Surrogate-model predictions

With surrogate r2SCAN+rVV10, we obtain for the hexagonal Ti3Al(0001)/cubic Fe(110) interface an ideal work of separation of 4.9 J m⁻².

With surrogate r2SCAN+rVV10, we obtain for the hexagonal ScB2(11-20)/tetragonal ZrSiSe(001) interface an ideal work of separation of 1.1 J m⁻².

Calculations on the cubic TiN(100)/orthorhombic CaH2(011) interface with surrogate r2SCAN+rVV10 (remark: this method failed a lab check: work of separation) yield an ideal work of separation of 1.2 J m⁻².

With surrogate r2SCAN+rVV10, we obtain for P4/mmm FePt(101) on P212121 BeO2H2(011) (remark: this method failed a lab check: work of separation) an ideal work of separation of 0.6 J m⁻².

Calculations on the cubic NbO(110)/cubic YPd3(110) interface with surrogate r2SCAN+rVV10 yield an ideal work of separation of 3.4 J m⁻².

With surrogate r2SCAN+rVV10, we obtain for the cubic SrO(100)/cubic MgS(100) interface an ideal work of separation of 1.1 J m⁻².

With surrogate r2SCAN+rVV10, we obtain for the orthorhombic ScGe(001)/hexagonal Ti(0001) interface an ideal work of separation of 3.2 J m⁻².

With surrogate r2SCAN+rVV10, we obtain for the cubic NiAl(110)/trigonal Mg3Nb6O11(10-10) interface (remark: this method failed a lab check: work of separation) an ideal work of separation of 1.6 J m⁻².

With surrogate r2SCAN+rVV10, we obtain for P63/mmc Os(0001) on P6/mmm La10Si8O3(10-10) an ideal work of separation of 3.5 J m⁻².

Calculations on Cd(0001) on TaN(10−11) (ε-TaN structure) with surrogate r2SCAN+rVV10 (remark: this method has passed no lab check, and failed one on pairs that react) yield an ideal work of separation of 1.6 J m⁻².

Calculations on the tetragonal CuAl2(101)/orthorhombic BiTi8O7(010) interface with surrogate r2SCAN+rVV10 yield an ideal work of separation of 1.6 J m⁻².

Calculations on the cubic Co2MnSi(111)/orthorhombic FeSe2(010) interface with surrogate r2SCAN+rVV10 (remark: this method failed a lab check: work of separation) yield an ideal work of separation of 2.4 J m⁻².